At the ML-r²SCAN+U level, Au3 La1 O6 Sr2 in #216 shows an estimated E_gap of 1.31 eV.